README: all listed values are machine-learned estimates of what the stated method would give and should not be cited as calculations or measurements. Some random noise has been added.

Property: relaxed separation energy per unit area; system: Pd(111) on delafossite-type PdCoO2(01-12) with 0.12 ML of B between them (remark: not checked against measurements); ML-estimated r2SCAN value: 1.8 J/m2.
The ML-estimated r2SCAN number for the work of adhesion (energy per area to part the interface into relaxed surfaces, leaving the impurity where the energy is lower) of an overlayer of Tl(0001) on FeSi-type CoSi(001) with Si at a dose of 7.3e14 cm^-2 at the buried interface (remark: not checked against measurements) is 1.0 J/m2.
The ML-estimated r2SCAN+rVV10 number for the relaxed work of separation of Cr(110) on α-cristobalite-type SiO2(101) with H at 0.55 monolayer coverage between them (remark: this method failed a lab check: a work of adhesion's change between two substrates) is 0.34 J/m².
Checked the ML-estimated r2SCAN work of separation after relaxation for the interface between Fe(110) and BaO-ended BaSnO3(001) (cubic perovskite structure) containing Cl at a dose of 1.4e15 cm^-2 (remark: not checked against measurements) and got 0.1 J/m2.
